ML estimates (not first-principles results)

crystal & space group & system & method & remark & result \\
\hline
Ga$_{2}$BiP$_{3}$ & Cmc2$_{1}$, No. 36 & magnesium on the gallium site (Mg$_{\mathrm{Ga}}$) & an ML model of the study of a defect (r2SCAN, against HSE06's band edges) & further charges may be stable & defect's formation energy in mid-gap, under the growth that favours it 0.47 eV \\
AlAgTeSe & I2$_{1}$2$_{1}$2$_{1}$, No. 24 & nitrogen on the selenium site (N$_{\mathrm{Se}}$) & an ML model of the study of a defect (r2SCAN+rVV10, against HSE06's band edges, with one trapped carrier's self-interaction removed) & further charges may be stable & defect's formation energy in mid-gap, under the growth that favours it 2.37 eV \\
Sr$_{3}$GeO & Pnma, No. 62 & nitrogen on the germanium site (N$_{\mathrm{Ge}}$), in the growth that favours it most & ML-r2SCAN+rVV10 with HSE06 band edges & further charges may be stable & formation energy with Fermi level in mid gap 2.00 eV \\
eulytine (bismuth orthosilicate) & - & hydrogen at an interstitial site (H$_{\mathrm{i}}$) & an ML model of the study of a defect (r2SCAN, against HSE06's band edges) & further charges may be stable & defect's formation energy in mid-gap, under the growth that favours it 1.06 eV \\
CdAg$_{2}$SiSe$_{4}$ & Pmn2$_{1}$, No. 31 & silver-on-cadmium antisite (Ag$_{\mathrm{Cd}}$), in the growth that favours it most & ML-r2SCAN with HSE06 band edges & further charges may be stable & formation energy with Fermi level in mid gap -0.02 eV \\
ordered ZnSn$_{0.5}$Si$_{0.5}$As$_{2}$ & I-4, No. 82 & cerium on the zinc site (Ce$_{\mathrm{Zn}}$), in the growth that favours it most & ML-r2SCAN with HSE06 band edges & further charges may be stable & formation energy with Fermi level in mid gap 2.51 eV \\
CoBa$_{2}$O$_{3}$ & C2/c, No. 15 & native oxygen interstitial (O$_{\mathrm{i}}$) & an ML model of the study of a defect (r2SCAN, against HSE06's band edges) & further charges may be stable & defect's formation energy in mid-gap, under the growth that favours it 0.58 eV \\
Hg$_{3}$Cs$_{10}$Ge$_{3}$Te$_{6}$Se$_{10}$ & C2, No. 5 & zinc at an interstitial site (Zn$_{\mathrm{i}}$) & an ML model of the study of a defect (r2SCAN+rVV10, against HSE06's band edges) & further charges may be stable & defect's formation energy in mid-gap, under the growth that favours it 1.69 eV \\